Ag$_3$TaTe$_3$Se(1 1 1) surface (space group Fdd2), from the bulk band edges
functional: ML-r2SCAN+rVV10
ionization energy: 5.08 eV

Mg$_2$Nb$_2$CoNi$_8$O$_{17}$ (space group P2$_1$)
functional: ML-r2SCAN+U and HSE06
electronic part of the relative permittivity (ε$_{el}$): 4.99